Surrogate-model predictions

[surrogate DFT-HSE06] m-hafnium dioxide, Li–Li defect pair (Li_Hf–Li_Hf): E_bind (isolated defects minus complex) for Li_Hf[2−] + Li_Hf[−] -> (Li_Hf–Li_Hf)[3−] = 1.02 eV
[ML-DFT-HSE06] α-quartz SiO2 [P3221], Fe on Si's site next to Nb on Si's site: E_bind (isolated defects minus complex) for Fe_Si[+] + Nb_Si[+] -> (Fe_Si–Nb_Si)[2+] = -0.51 eV
[surrogate DFT-HSE06] monoclinic ordered Hf0.5Zr0.5O2 [Pc, #7], Cd–Ga defect pair (Cd_Hf–Ga_Hf), chemically ordered alloy: E_bind (isolated defects minus complex) for Cd_Hf[2−] + Ga_Hf[3−] -> (Cd_Hf–Ga_Hf)[5−] = -0.59 eV
[estimated DFT-HSE06] wurtzite aluminium nitride, Ga–Mn defect pair (Ga_Al–Mn_Al): E_bind (isolated defects minus complex) for Ga_Al[0] + Mn_Al[2+] -> (Ga_Al–Mn_Al)[2+] = -0.01 eV
[ML-predicted DFT-HSE06] ceria (cerium(IV) oxide) [Fm-3m, #225], Li–Mo defect pair (Li_Ce–Mo_Ce): E_bind (isolated defects minus complex) for Li_Ce[3−] + Mo_Ce[+] -> (Li_Ce–Mo_Ce)[2−] = 0.78 eV
[estimated DFT-HSE06] zinc-blende SiGe [F-43m], C on Si's site next to O on Si's site, an ordered alloy: E_bind (isolated defects minus complex) for C_Si[0] + O_Si[+] -> (C_Si–O_Si)[+] = 0.36 eV
[ML-predicted DFT-HSE06] sapphire (aluminium oxide), Sr–N defect pair (Sr_Al–N_i): E_bind (isolated defects minus complex) for Sr_Al[−] + N_i[−] -> (Sr_Al–N_i)[2−] = -0.31 eV
[surrogate DFT-HSE06] sphalerite (zinc(II) sulfide), Li–Mg defect pair (Li_Zn–Mg_Zn): E_bind (isolated defects minus complex) for Fermi level at the valence band maximum = 0.06 eV
[estimated DFT-HSE06] wurtzite gallium mononitride [P6_3mc, #186], As–Nb defect pair (As_N–Nb_Ga): E_bind (isolated defects minus complex) for neutral pair from neutral constituents = 0.45 eV
[ML-estimated DFT-HSE06] diamond cubic Si [Fd-3m], vanadium (V, which isn't a vacancy) on Si's site next to interstitial Fe: E_bind (isolated defects minus complex) for vanadium_Si[0] + Fe_i[0] -> (vanadium_Si–Fe_i)[0] = 0.78 eV
[surrogate DFT-HSE06] 4H-carborundum, Bi–Ga defect pair (Bi_C–Ga_C): E_bind (isolated defects minus complex) for neutral pair from neutral constituents = 2.1 eV
[surrogate DFT-HSE06] C [Fd-3m], P on C's site next to interstitial F: E_bind (isolated defects minus complex) for P_C[+] + F_i[−] -> (P_C–F_i)[0] = 0.97 eV
[estimated DFT-HSE06] β-trisilicon tetranitride [P6_3/m, #176], Br–vacancy defect pair (Br_N–V_N): E_bind (isolated defects minus complex) for Br_N[0] + V_N[−] -> (Br_N–V_N)[−] = 1.81 eV
[ML-predicted DFT-HSE06] ZB gallium monoarsenide, F–La defect pair (F_As–La_Ga): E_bind (isolated defects minus complex) for F_As[2+] + La_Ga[0] -> (F_As–La_Ga)[2+] = 1.05 eV
[ML-DFT-HSE06] β-gallia, Cd–Sc defect pair (Cd_Ga–Sc_Ga): E_bind (isolated defects minus complex) for Cd_Ga[+] + Sc_Ga[0] -> (Cd_Ga–Sc_Ga)[+] = 0.07 eV
[ML-estimated DFT-HSE06] tetragonal ZrSiO4 (zirconium(IV) silicate) [I4_1/amd, #141], Mg–W defect pair (Mg_Zr–W_Si): E_bind (isolated defects minus complex) for Mg_Zr[2−] + W_Si[2+] -> (Mg_Zr–W_Si)[0] = 1.67 eV
[estimated DFT-HSE06] cubic scandium(III) oxide [Ia-3, #206], In–Lu defect pair (In_Sc–Lu_Sc): E_bind (isolated defects minus complex) for In_Sc[2−] + Lu_Sc[0] -> (In_Sc–Lu_Sc)[2−] = 0.08 eV
[estimated DFT-HSE06] rhombohedral lanthanum aluminum oxide, Ge–Si defect pair (Ge_La–Si_Al): E_bind (isolated defects minus complex) for neutral pair from neutral constituents = 2.43 eV
[surrogate DFT-HSE06] c-boron nitride, La–O defect pair (La_B–O_N): E_bind (isolated defects minus complex) for La_B[0] + O_N[0] -> (La_B–O_N)[0] = 2.07 eV
[estimated DFT-HSE06] zinc-blende InP [F-43m], As on In's site next to Cl on P's site: E_bind (isolated defects minus complex) for As_In[0] + Cl_P[2+] -> (As_In–Cl_P)[2+] = 1.16 eV
[surrogate DFT-HSE06] 2H-WS2 [P63/mmc], Li on W's site next to Sb on W's site: E_bind (isolated defects minus complex) for neutral pair from neutral constituents = 0.64 eV
[ML-predicted DFT-HSE06] gallium(III) antimonide-I, F–vacancy defect pair (F_Sb–V_Ga): E_bind (isolated defects minus complex) for F_Sb[2+] + V_Ga[2−] -> (F_Sb–V_Ga)[0] = 1.81 eV
[ML-predicted DFT-HSE06] rutile tin(IV) oxide, In–Mo defect pair (In_Sn–Mo_Sn): E_bind (isolated defects minus complex) for In_Sn[−] + Mo_Sn[2+] -> (In_Sn–Mo_Sn)[+] = 1.11 eV
[ML-estimated DFT-HSE06] monoclinic ZrO2 [P21/c], Y on Zr's site next to interstitial Li: E_bind (isolated defects minus complex) for Y_Zr[−] + Li_i[+] -> (Y_Zr–Li_i)[0] = 0.29 eV